Calculated results with some random noise added

Formula	Space group	Case	Method	Remark	Result
4H-SiC	P63mc	Ge_Si substitution next to P replacing a C atom	approximate HSE06	-	stabilization energy of the pair in Ge_Si(0) + P_C(+1) → Ge_Si–P_C(+1) 0.1 eV
α-Al2O3	-	C_O substitutional defect next to Ti substituting for Al	approximate HSE06	C_O–Ti_Al(+4) may not be converged	fixed-charge binding energy for C_O(+3) + Ti_Al(+1) → C_O–Ti_Al(+4) -1.01 eV
zinc-blende InP	-	single Se atom replacing P directly beside interstitial H	approximate HSE06	-	binding energy when E_F lies at mid-gap -0.41 eV
HfO2	Pca21	Ti on Hf's site next to Y on Hf's site	approximate HSE06	-	pair binding energy (Ti_Hf(-1) + Y_Hf(-1) → Ti_Hf–Y_Hf(-2)) 0.24 eV
wurtzite GaN	-	first-neighbour pair formed by a vacant Ga site and Mg at a site normally held by Ga	approximate HSE06	the host may rearrange around Mg_Ga–v_Ga(0); Mg_Ga–v_Ga can rearrange into a lower defect	binding energy (positive if they attract) (Mg_Ga(-1) + v_Ga(+1) → Mg_Ga–v_Ga(0)) 0.71 eV
cubic Y2O3	Ia-3	substitutional Ge on the Y sublattice next to a Si atom occupying an Y site	approximate HSE06	the host may rearrange around Ge_Y–Si_Y(+4)	binding energy (positive if they attract) (Ge_Y(+1) + Si_Y(+2) + h⁺ → Ge_Y–Si_Y(+4)) 0.55 eV
ZrSiO4	I41/amd	F in place of one O atom paired with substitutional N on the O sublattice	approximate HSE06	the host may rearrange around F_O–N_O(-2); the host may rearrange around F_O(-1)	complex binding energy, F_O(-1) + N_O(-1) → F_O–N_O(-2) -0.06 eV
diamond cubic Si	Fd-3m	N_i defect immediately neighbouring a single Se atom replacing Si	approximate HSE06	-	neutral-state association energy 1.83 eV
h-BN	P63/mmc	complex of Mg on the B site and Si in place of one B atom	approximate HSE06	the host may rearrange around Mg_B–Si_B(-2)	binding energy (positive if they attract) (Mg_B(-1) + Si_B(-1) → Mg_B–Si_B(-2)) 1.23 eV
molybdenite (MoS2)	P63/mmc	F on S's site next to a vacancy of S	approximate HSE06	-	stabilization energy of the pair in F_S(0) + v_S(-1) → F_S–v_S(-1) 0.5 eV
baddeleyite (ZrO2)	-	vacancy of O next to a vacancy of O	approximate HSE06	-	binding energy of the pair in charge state +1 0.02 eV
HfZrO4	Pc	single Y atom replacing Zr and Ga occupying one Hf site on neighbouring sites, an ordered alloy	approximate HSE06	the host may rearrange around Ga_Hf–Y_Zr(+2); the host may rearrange around Ga_Hf(+1); the host may rearrange around Y_Zr(+1)	binding energy (positive if they attract) (Ga_Hf(+1) + Y_Zr(+1) → Ga_Hf–Y_Zr(+2)) 1.34 eV
cubic diamond (C)	-	V_C-V_C pair	approximate HSE06	-	energy lowering upon pairing, v_C(-1) + v_C(-1) → v_C–v_C(-2) 2.98 eV